Rough figures, taken from calculations and perturbed at random

quartz (SiO2) [P3221], point defect Al_Si | approximate HSE06 | (+1/0) donor level above the valence band -0.03 eV
4H-SiC, Sc_Si-V_C associate | approximate HSE06 | binding energy of the complex for neutral pair from neutral constituents (energy released on pairing) 3.93 eV
Cu2O (copper oxide) [Pn-3m], N_O-Na_Cu associate | approximate HSE06 | binding energy of the complex for neutral pair from neutral constituents (energy released on pairing) -0.23 eV
Si-I, As_Si-As_Si associate | approximate HSE06 | binding energy of the complex for neutral pair from neutral constituents (energy released on pairing) 0.55 eV
wurtzite GaN, V_Ga-V_N associate | approximate HSE06 | (−1/−2) double acceptor level below the conduction band 1.49 eV
HfZrO4 [Pc], Ti on Hf's site next to Y on Hf's site, an ordered alloy | approximate HSE06 (remark: the host may rearrange around Ti_Hf–Y_Hf(+1)) | (+1/0) donor level above the valence band 0.49 eV
c-BN, O_N-H_i associate | approximate HSE06 | binding energy of the complex for O_N[+1] + H_i[+1] -> (O_N-H_i)[+2] (energy released on pairing) -0.31 eV
monoclinic HfO2, La_Hf-Mg_Hf associate | approximate HSE06 (remark: the host may rearrange around La_Hf–Mg_Hf(0)) | binding energy of the complex for La_Hf[0] + Mg_Hf[0] -> (La_Hf-Mg_Hf)[0] (energy released on pairing) 1.14 eV